These calculated values have been blurred a little, so none is exact

cubic scandium(III) oxide, N–Zr defect pair (N_{O}–Zr_{Sc}) by approximate hybrid DFT (HSE06) → binding energy (energy released on pairing) for (N_{O}-Zr_{Sc})^-2 from N_{O}^-1 + Zr_{Sc}^-1 0.01 eV
zinc-blende gallium(III) arsenide, S–Zn defect pair (S_{As}–Zn_{Ga}) by approximate hybrid DFT (HSE06) → binding energy (energy released on pairing) for (S_{As}-Zn_{Ga})^0 from S_{As}^+1 + Zn_{Ga}^-1 0.39 eV
hafnium zirconate (#7), La–W defect pair (La_{Zr}–W_{Hf}), an ordered alloy by approximate hybrid DFT (HSE06) → binding energy (energy released on pairing) for neutral pair from neutral constituents 3.78 eV
ZrO2 (P21/c), Si migration by the interstitial mechanism, monoclinic, charge +4 by approximate DFT (r2SCAN) → migration barrier within the (1 0 0) plane 2.32 eV
β-gallia (#12), Fe–Mg defect pair (Fe_{Ga}–Mg_{Ga}) by approximate hybrid DFT (HSE06) → (−1/0) thermodynamic transition level above the valence band edge 1.45 eV
α-quartz silicon dioxide, Sn–Na defect pair (Sn_{Si}–Na_{i}) by approximate hybrid DFT (HSE06) (remark: the host may rearrange around Sn_Si–Na_i(-1); the host may rearrange around Na_i(-1)) → binding energy (energy released on pairing) for (Sn_{Si}-Na_{i})^-1 from Sn_{Si}^0 + Na_{i}^-1 3.9 eV
monoclinic hafnium dioxide (#14), Sc–F defect pair (Sc_{Hf}–F_{i}) by approximate hybrid DFT (HSE06) (remark: Sc_Hf–F_i can rearrange into a lower defect; F_i can rearrange into a lower defect) → binding energy (energy released on pairing) for (Sc_{Hf}-F_{i})^-2 from Sc_{Hf}^-1 + F_{i}^-1 -0.25 eV
CuAu-I ordered InGaAs2 (P-4m2), Si on Ga's site next to a vacancy of As, an ordered alloy by approximate hybrid DFT (HSE06) → binding energy (energy released on pairing) for (Si_{Ga}-Va_{As})^+2 from Si_{Ga}^+1 + Va_{As}^+1 -0.85 eV
4H-SiC (P63mc), P on C's site next to interstitial C by approximate hybrid DFT (HSE06) (remark: P_C–C_i(0) is lower with its parts further apart) → binding energy (energy released on pairing) for neutral pair from neutral constituents 1.46 eV
diamond cubic elemental silicon, Ga–Cr defect pair (Ga_{Si}–Cr_{i}) by approximate hybrid DFT (HSE06) → binding energy (energy released on pairing) for (Ga_{Si}-Cr_{i})^+1 from Ga_{Si}^-1 + Cr_{i}^+1 + h⁺ 0.66 eV
hexagonal gallium(III) nitride, C–C defect pair (C_{Ga}–C_{N}) by approximate hybrid DFT (HSE06) → binding energy (energy released on pairing) for (C_{Ga}-C_{N})^+1 from C_{Ga}^+1 + C_{N}^0 1.72 eV
anatase titania, Mg–Y defect pair (Mg_{Ti}–Y_{Ti}) by approximate hybrid DFT (HSE06) (remark: the host may rearrange around Mg_Ti–Y_Ti(+1); a lower state of Mg_Ti–Y_Ti(+1) may be missing; the host may rearrange around Mg_Ti–Y_Ti(0)) → (0/+1) thermodynamic transition level above the valence band edge 0.53 eV
c-boron nitride, S–S defect pair (S_{N}–S_{N}) by approximate hybrid DFT (HSE06) → binding energy (energy released on pairing) for (S_{N}-S_{N})^+2 from S_{N}^+1 + S_{N}^+1 -0.62 eV
wurtzite aluminium nitride (#186), Be–Li defect pair (Be_{Al}–Li_{Al}) by approximate hybrid DFT (HSE06) → binding energy (energy released on pairing) for Fermi energy at mid-gap -0.92 eV
B4 zinc(II) oxide, Cl–N defect pair (Cl_{O}–N_{O}) by approximate hybrid DFT (HSE06) → binding energy (energy released on pairing) for (Cl_{O}-N_{O})^0 from Cl_{O}^+1 + N_{O}^-1 0.4 eV
rhombohedral yttrium oxide fluoride, S interstitial migration, -2 charge state by approximate DFT (r2SCAN) (remark: In r2SCAN a form with the displaced host atom further from the guest, or the host further rearranged, lies up to 0.2 eV below the lowest compact form) → migration barrier within the (0 0 1) plane 0.92 eV